## Sc (0001)/WC-terminated ζ-Fe2N-type W2C (110)
ML-r²SCAN+rVV10 results
remark: this method failed a lab check
wetting angle: 0 °

## Sb(0001) on BaO(110) (rock salt structure)
ML-r²SCAN+rVV10 results
remark: this method failed a lab check
wetting angle: 6 °

## V(110) on La-ended La2SiO5(010) (X1 oxyorthosilicate structure)
ML-r²SCAN+rVV10 results
remark: this method failed a lab check
wetting angle: 115 °

## W(110) on Al-ended Ti2AlN(0001) (211 MAX structure)
ML-r²SCAN+rVV10 results
remark: this method failed a lab check
wetting angle: 80 °

## Pt (001)/ruthenium diboride-type RuB2 (210)
ML-r²SCAN+rVV10 results
remark: this method failed a lab check
wetting angle: 47 °

## Pt (001)/TiSi-terminated Mn5Si3-type Ti5Si3 (0001)
ML-r²SCAN+rVV10 results
remark: this method failed a lab check
wetting angle: 2 °

## W (110)/SrO-terminated cubic perovskite-type SrTiO3 (001)
ML-r²SCAN+rVV10 results
remark: this method failed a lab check
wetting angle: 135 °

## CuZn (110)/orthorhombic perovskite-type SrHfO3 (001)
ML-r²SCAN+rVV10 results
remark: this method failed a lab check
wetting angle: 108 °

## Sr (001)/β-YF3-type YF3 (111)
ML-r²SCAN+rVV10 results
remark: this method failed a lab check
wetting angle: 45 °

## Re (0001)/Zr-terminated 211 MAX-type Zr2SnC (0001)
ML-r²SCAN+rVV10 results
remark: this method failed a lab check
wetting angle: 63 °

## K (110)/tugarinovite-type MoO2 (010)
ML-r²SCAN+rVV10 results
remark: this method failed a lab check
wetting angle: 1 °

## Os (0001)/ruthenium diboride-type RuB2 (210)
ML-r²SCAN+rVV10 results
remark: this method failed a lab check
wetting angle: 81 °